# Learned estimates of DFT results

the interface of β-Al0.75In0.25GaO3 with β-Al1.5In0.5O3, coherently strained to (−201)-oriented β-In0.25Ga1.75O3 was studied in an ML model of a dielectric-dependent hybrid + SOC (remark: this method failed a lab check), where its hole barrier from the first layer into the second equals 0.2 eV. Within an ML model of a dielectric-dependent hybrid + SOC, the interface of PbZrO3 with La0.5Bi0.5In0.5Y0.5O3, coherently strained to (001)-oriented Sr0.5Pb0.5HfO3 (remark: this method failed a lab check) is found to have a hole barrier from the first layer into the second of 0.1 eV. Within an ML model of a dielectric-dependent hybrid + SOC, the interface of SrSnO3 with BaHf0.75Sn0.25O3, coherently strained to (001)-oriented KNbO3 (remark: this method failed a lab check) is found to have a hole barrier from the first layer into the second of -0.3 eV. Within an ML model of a dielectric-dependent hybrid + SOC, the interface of KNb0.25Sb0.75O3 with Ba0.5Ca0.5Zr0.25Hf0.75O3, coherently strained to (001)-oriented PbTiO3 (remark: this method failed a lab check) is found to have a hole barrier from the first layer into the second of -0.3 eV. Within an ML model of a dielectric-dependent hybrid + SOC, the interface of β-Al0.75In0.25GaO3 with β-AlGaO3, coherently strained to (−201)-oriented β-In0.25Ga1.75O3 (remark: this method failed a lab check) is found to have a hole barrier from the first layer into the second of 0.2 eV. the interface of SrZr0.25Sn0.75O3 with Ba0.5Ca0.5Hf0.75Ge0.25O3, coherently strained to (001)-oriented KNbO3 was studied in an ML model of a dielectric-dependent hybrid + SOC (remark: this method failed a lab check), where its hole barrier from the first layer into the second equals -0.3 eV. the interface of KTaO3 with Sr0.5Pb0.5HfO3, coherently strained to (001)-oriented K0.5Ag0.5TaO3 was studied in an ML model of a dielectric-dependent hybrid + SOC (remark: this method failed a lab check), where its hole barrier from the first layer into the second equals -1.0 eV. Within an ML model of a dielectric-dependent hybrid + SOC, the interface of Ba0.5Pb0.5HfO3 with Ba0.5Sr0.5Zr0.75Sn0.25O3, coherently strained to (001)-oriented BaSn0.5Ge0.5O3 (remark: this method failed a lab check) is found to have a hole barrier from the first layer into the second of 1.0 eV. Within an ML model of a dielectric-dependent hybrid + SOC, β-Al0.75In0.25GaO3/β-Al1.5In0.25Ga0.25O3 on β-Al0.75Ga1.25O3(−201) (remark: this method failed a lab check) is found to have a hole barrier from the first layer into the second of 0.2 eV. β-In0.5Ga1.5O3/β-Al0.25In0.5Ga1.25O3 on β-Al0.5Ga1.5O3(010) was studied in an ML model of a dielectric-dependent hybrid + SOC (remark: this method failed a lab check), where its hole barrier from the first layer into the second equals -0.1 eV. Within an ML model of a dielectric-dependent hybrid + SOC, the interface of Ba0.5Pb0.5Hf0.75Ti0.25O3 with Ba0.5Pb0.5ZrO3, coherently strained to (001)-oriented LaScO3 (remark: this method failed a lab check) is found to have a hole barrier from the first layer into the second of -0.1 eV. Within an ML model of a dielectric-dependent hybrid + SOC, the interface of β-Al0.75Ga1.25O3 with β-AlGaO3, coherently strained to (−201)-oriented β-Sc2O3 (remark: this method failed a lab check) is found to have a hole barrier from the first layer into the second of 0.1 eV. Within an ML model of a dielectric-dependent hybrid + SOC, the interface of BaSn0.25Ti0.75O3 with SrSn0.5Ge0.5O3, coherently strained to (001)-oriented YInO3 (remark: this method failed a lab check) is found to have a hole barrier from the first layer into the second of 0.2 eV. the interface of SrZrO3 with PbZr0.25Ti0.75O3, coherently strained to (001)-oriented PbSnO3 was studied in an ML model of a dielectric-dependent hybrid + SOC (remark: this method failed a lab check), where its hole barrier from the first layer into the second equals -1.5 eV. Within an ML model of a dielectric-dependent hybrid + SOC, the interface of SrSnO3 with SrZrO3, coherently strained to (001)-oriented PrLuO3 (remark: this method failed a lab check) is found to have a hole barrier from the first layer into the second of -0.1 eV. the interface of β-In0.5Ga1.5O3 with β-Al0.5Ga1.5O3, coherently strained to (−201)-oriented β-Al0.5Ga1.5O3 was studied in an ML model of a dielectric-dependent hybrid + SOC (remark: this method failed a lab check), where its hole barrier from the first layer into the second equals 0.4 eV. SrGeO3/PbTiO3 on La0.5Bi0.5GaO3(001) was studied in an ML model of a dielectric-dependent hybrid + SOC (remark: this method failed a lab check), where its hole barrier from the first layer into the second equals -1.1 eV. KTaO3/Ba0.5Pb0.5SnO3 on LaSc0.25In0.75O3(001) was studied in an ML model of a dielectric-dependent hybrid + SOC (remark: this method failed a lab check), where its hole barrier from the first layer into the second equals 0.0 eV. the interface of NaSbO3 with La0.5Y0.5ScO3, coherently strained to (001)-oriented LSAT was studied in an ML model of a dielectric-dependent hybrid + SOC (remark: this method failed a lab check), where its hole barrier from the first layer into the second equals -1.0 eV. the interface of β-Al0.5Ga1.5O3 with β-Al0.75In0.25GaO3, coherently strained to (−201)-oriented β-Al0.75Ga1.25O3 was studied in an ML model of a dielectric-dependent hybrid + SOC (remark: this method failed a lab check), where its hole barrier from the first layer into the second equals -0.1 eV. Within an ML model of a dielectric-dependent hybrid + SOC, β-Al1.25Ga0.75O3/β-Al0.5In0.25Ga1.25O3 on β-Al1.5In0.5O3(−201) (remark: this method failed a lab check) is found to have a hole barrier from the first layer into the second of -0.4 eV. KNbO3/SrZr0.5Sn0.5O3 on SrTiO3(001) was studied in an ML model of a dielectric-dependent hybrid + SOC (remark: this method failed a lab check), where its hole barrier from the first layer into the second equals 0.6 eV. Within an ML model of a dielectric-dependent hybrid + SOC, K0.5Na0.5Ta0.75Sb0.25O3/Ca0.5Pb0.5Sn0.25Ti0.75O3 on PrScO3(001) (remark: this method failed a lab check) is found to have a hole barrier from the first layer into the second of -1.3 eV. the interface of PbSnO3 with SrZrO3, coherently strained to (001)-oriented AgNbO3 was studied in an ML model of a dielectric-dependent hybrid + SOC (remark: this method failed a lab check), where its hole barrier from the first layer into the second equals 0.9 eV. the interface of β-Al1.25In0.25Ga0.5O3 with β-Al1.25In0.5Ga0.25O3, coherently strained to (010)-oriented β-Ga2O3 was studied in an ML model of a dielectric-dependent hybrid + SOC (remark: this method failed a lab check), where its hole barrier from the first layer into the second equals 0.0 eV. KNb0.25Sb0.75O3/Ba0.5Pb0.5Sn0.25Ti0.75O3 on K0.5Na0.5NbO3(001) was studied in an ML model of a dielectric-dependent hybrid + SOC (remark: this method failed a lab check), where its hole barrier from the first layer into the second equals -1.2 eV. Within an ML model of a dielectric-dependent hybrid + SOC, the interface of La0.5Y0.5LuO3 with YInO3, coherently strained to (001)-oriented SrTiO3 (remark: this method failed a lab check) is found to have a hole barrier from the first layer into the second of 0.4 eV. Within an ML model of a dielectric-dependent hybrid + SOC, LaInO3/LaAl0.5Sc0.5O3 on KNbO3(001) (remark: this method failed a lab check) is found to have a hole barrier from the first layer into the second of 0.2 eV. the interface of β-Al1.25In0.5Ga0.25O3 with β-Al0.75In0.5Ga0.75O3, coherently strained to (010)-oriented β-Al0.5Ga1.5O3 was studied in an ML model of a dielectric-dependent hybrid + SOC (remark: this method failed a lab check), where its hole barrier from the first layer into the second equals -0.2 eV. Within an ML model of a dielectric-dependent hybrid + SOC, KTa0.25Nb0.75O3/SrHf0.25Sn0.75O3 on BaTiO3(001) (remark: this method failed a lab check) is found to have a hole barrier from the first layer into the second of 0.6 eV. the interface of LaAl0.75Y0.25O3 with LaInO3, coherently strained to (001)-oriented SrTiO3 was studied in an ML model of a dielectric-dependent hybrid + SOC (remark: this method failed a lab check), where its hole barrier from the first layer into the second equals -0.2 eV. Within an ML model of a dielectric-dependent hybrid + SOC, the interface of β-Al1.25In0.5Ga0.25O3 with β-Ga2O3, coherently strained to (001)-oriented β-AlIn0.25Ga0.75O3 (remark: this method failed a lab check) is found to have a hole barrier from the first layer into the second of -0.1 eV.